A fitted model's guesses for real and hypothetical materials (not calculations).

Crystal & Method & Remark & Result \\
\hline
trigonal Pr2O2Se(01-11) with a tetragonal AlInAs2(100) [zincblende (110)] overlayer & ML-r2SCAN+rVV10 with HSE06 band edges & 4f levels left out & valence-band offset (AlInAs2 minus Pr2O2Se) 1.02 eV \\
orthorhombic Sb2S3(101) with a sodalite-type Ca4Al6O13(100) overlayer, coincidence cell 2 & ML-r2SCAN+rVV10 with HSE06 band edges & - & valence-band offset (Ca4Al6O13 minus Sb2S3) -1.40 eV \\
orthorhombic Si2N2O(010) with a thortveitite-type In2Si2O7(110) overlayer, coincidence cell 2 & ML-r2SCAN+rVV10 with HSE06 band edges & - & valence-band offset (In2Si2O7 minus Si2N2O) -1.89 eV \\
Cmc21 Si2N2O(010) on Pbam Bi2Al4O9(010) & ML-r2SCAN+rVV10 with HSE06 band edges & - & valence-band offset (Si2N2O minus Bi2Al4O9) 0.42 eV \\
CsCl-type TlCl(110) with a tetragonal ZnGeAs2(110) overlayer & ML-r2SCAN+rVV10 with HSE06 band edges & - & valence-band offset (ZnGeAs2 minus TlCl) 1.95 eV \\
tetragonal HgCdTe2(001) [zincblende (100)] with a rhombohedral RbSmO2(0001) overlayer & ML-r2SCAN+rVV10 with HSE06 band edges & 4f levels left out & valence-band offset (RbSmO2 minus HgCdTe2) 0.22 eV \\
rhombohedral Bi2Te2Se(0001) with a triclinic Nb2Se9(001) overlayer & ML-r2SCAN+rVV10 with HSE06 band edges & - & valence-band offset (Nb2Se9 minus Bi2Te2Se) -0.33 eV \\
P-6m2 GaSe(0001) on Pbam PbZrO3(001) & ML-r2SCAN+rVV10 with HSE06 band edges & - & valence-band offset (GaSe minus PbZrO3) 0.26 eV \\
tetragonal MnF2(110) with a trigonal ZrS2(0001) overlayer & ML-r2SCAN+rVV10 with HSE06 band edges & - & valence-band offset (ZrS2 minus MnF2) 0.67 eV \\
P42/mnm GeO2(100) on P63/mmc BN(0001) & ML-r2SCAN+rVV10 with HSE06 band edges & - & valence-band offset (GeO2 minus BN) -2.76 eV \\
trigonal La2O3(01-11) with a tetragonal Cu2ZnGeS4(001) overlayer & ML-r2SCAN+rVV10 with HSE06 band edges & - & valence-band offset (Cu2ZnGeS4 minus La2O3) 1.69 eV \\
orthorhombic MoO3(100) with a hexagonal BaAgSb(10-12) overlayer & ML-r2SCAN+rVV10 with HSE06 band edges & - & valence-band offset (BaAgSb minus MoO3) 3.25 eV \\